Machine-learning estimates, not calculations

Formula; Space group; Case; Functional; Remark; Result
2H-WS2; P63/mmc; Mg on W's site next to Nb on W's site; ML-HSE; shallow levels aren't counted; charge-state transition level (2-/3-) referenced to the VBM 1.34 eV
m-HfO₂; -; Y(Hf)-Oᵢ pair; ML-predicted HSE; shallow levels aren't counted; acceptor ionization energy (0/-) 1.21 eV
m-ZrO₂; -; Mg(Zr)-Y(Zr) pair; ML-HSE; shallow levels aren't counted; acceptor ionization energy (0/-) 0.99 eV
wurtzite GaN; P63mc; Te on N's site next to interstitial Cr; ML-predicted HSE; shallow levels aren't counted; charge-state transition level (2+/+) referenced to the VBM 2.09 eV
C; Fd-3m; Se on C's site next to interstitial O; surrogate HSE; shallow levels aren't counted; acceptor ionization energy (0/-) 4.49 eV
ordered Hf₀.₅Zr₀.₅O₂; Pc; Mn(Hf)-V(Hf) pair, modeled as an ordered alloy; ML-predicted HSE; shallow levels aren't counted; charge-state transition level (2-/4-) referenced to the VBM 2 eV
rutile GeO₂; P4₂/mnm; Na(Ge)-Fᵢ pair; ML-estimated HSE; shallow levels aren't counted; acceptor ionization energy (0/-) 0.99 eV
2H-AlN; -; Ca(Al)-Nᵢ pair; surrogate HSE; shallow levels aren't counted; charge-state transition level (2+/+) referenced to the VBM 1.05 eV
cubic Y2O3; Ia-3; Ag on Y's site next to Cl on O's site; ML-estimated HSE; shallow levels aren't counted; charge-state transition level (2-/3-) referenced to the VBM 5.62 eV
ZrSiO₄; I4₁/amd; Mg(Zr)-Mn(Si) pair; ML-HSE; shallow levels aren't counted; charge-state transition level (+/0) referenced to the VBM 0.84 eV
tetragonal SnO; -; Si(O)-Y(Sn) pair; ML-HSE; shallow levels aren't counted; charge-state transition level (3+/2+) referenced to the VBM 0.11 eV
sphalerite (ZnS); -; Al(Zn)-Sn(Zn) pair; ML-HSE; shallow levels aren't counted; charge-state transition level (+/-) referenced to the VBM 2.95 eV
monoclinic Ga₂O₃; -; Zn(Ga)-Fᵢ pair; ML-estimated HSE; shallow levels aren't counted; charge-state transition level (+/0) referenced to the VBM 0.51 eV
4H-SiC; P6₃mc; F(Si)-Ti(C) pair; ML-predicted HSE; shallow levels aren't counted; charge-state transition level (-/2-) referenced to the VBM 2.84 eV
α-Al₂O₃; R3̄c; Sr(Al)-Te(O) pair; surrogate HSE; shallow levels aren't counted; charge-state transition level (3+/+) referenced to the VBM 1.58 eV
low quartz (SiO₂); -; defect pair of copper in an interstitial position and vanadium in an interstitial position; surrogate HSE; shallow levels aren't counted; charge-state transition level (4+/3+) referenced to the VBM 0.71 eV
wurtzite ZnO; -; Ag(Zn)-Cd(Zn) pair; ML-estimated HSE; shallow levels aren't counted; charge-state transition level (+/0) referenced to the VBM 0.33 eV
bixbyite In2O3; Ia-3; Ba on In's site next to S on O's site; ML-HSE; shallow levels aren't counted; charge-state transition level (5+/3+) referenced to the VBM 1.18 eV
2H-WSe₂; -; As(W)-In(W) pair; ML-estimated HSE; shallow levels aren't counted; acceptor ionization energy (0/-) 0.27 eV
diamond-cubic Ge; Fd-3m; In on Ge's site next to Mo on Ge's site; ML-HSE; shallow levels aren't counted; charge-state transition level (+/0) referenced to the VBM 0.61 eV
diamond cubic Si; Fd3̄m; Siᵢ-Siᵢ pair; ML-HSE; shallow levels aren't counted; charge-state transition level (+/0) referenced to the VBM 0.37 eV
cubic CeO₂; -; V(O)-Fᵢ pair; ML-estimated HSE; shallow levels aren't counted; charge-state transition level (2+/+) referenced to the VBM 0.57 eV
beta-Si₃N₄; -; Nb(Si)-Zr(Si) pair; estimated HSE; shallow levels aren't counted; charge-state transition level (+/0) referenced to the VBM 3 eV
zinc-blende InP; F4̄3m; V(P)-Cuᵢ pair; ML-estimated HSE; shallow levels aren't counted; charge-state transition level (2+/0) referenced to the VBM 0.8 eV